Surrogate-model predictions

With surrogate r²SCAN+rVV10, we obtain for a ZnO2H2 (101) (P212121)/YN (100) (Fm-3m) junction a work of separation (WoS) of 0.87 J/m2.

With surrogate r²SCAN+rVV10, we obtain for a Ti (10-11) (P63/mmc)/K2Pt (110) (Fm-3m) junction (remark: this method failed a lab check: work of separation) a work of separation (WoS) of 2.07 J/m2.

With surrogate r²SCAN+rVV10, we obtain for a Ga4GeO8 (001) (C2/m)/Ba2ZnN2 (110) (I4/mmm) junction a work of separation (WoS) of 1.46 J/m2.

Calculations on a SrTiO3 (100) (Pm-3m)/Al4C3 (0001) (R-3m) junction with surrogate r²SCAN+rVV10 yield a work of separation (WoS) of 1.82 J/m2.

With surrogate r²SCAN+rVV10, we obtain for a WSi2 (001) (I4/mmm)/Hf (10-10) (P63/mmc) junction a work of separation (WoS) of 4.43 J/m2.

With surrogate r²SCAN+rVV10, we obtain for a Pd3Sn (100) (Pm-3m)/Ag2ZnSnS4 (001) (I-42m) junction (remark: this method failed a lab check: work of separation) a work of separation (WoS) of 1.58 J/m2.

With surrogate r²SCAN+rVV10, we obtain for a LaRu2 (110) (Fd-3m)/Ca2Nb2O7 (110) (Fd-3m) junction (remark: this method failed a lab check: work of separation) a work of separation (WoS) of 1.31 J/m2.

With surrogate r²SCAN+rVV10, we obtain for V (110) on a SnO2 (100) (rutile type) substrate (remark: this method failed a lab check: a work of adhesion's change between two substrates) an interfacial cleavage energy of 5.22 J/m2.

Calculations on Fm-3m La(110) on I41md NbP(101) with surrogate r²SCAN+rVV10 yield a work of separation (WoS) of 3.2 J/m2.

Calculations on CuAu (101) on a C-terminated Ti3AlC (111) (antiperovskite type) substrate with surrogate r²SCAN+rVV10 (remark: this method has passed no lab check, and failed one on pairs that react) yield an interfacial cleavage energy of 2.99 J/m2.

Calculations on a PtGe2 (110) (Pnnm)/Ba2Bi2O5 (10-1) (P21/c) junction with surrogate r²SCAN+rVV10 (remark: this method failed a lab check: work of separation) yield a work of separation (WoS) of 0.64 J/m2.

Calculations on a LaNi2 (100) (Fd-3m)/WC (10-11) (P-6m2) junction with surrogate r²SCAN+rVV10 yield a work of separation (WoS) of 3.61 J/m2.